{"compound": "Pnma Pd3B(001)/Fm-3m K2O(111) Schottky contact, fit 3", "method": "ML-r2SCAN+rVV10 with HSE06 band edges", "remark": "this method failed a lab check", "Schottky barrier to the conduction band [eV]": 2.57}
{"compound": "Li2Sr2Ca2Sn2Te4Se3", "space_group": "P1", "method": "ML-r2SCAN+rVV10", "estimated bandgap energy [eV]": 1.29}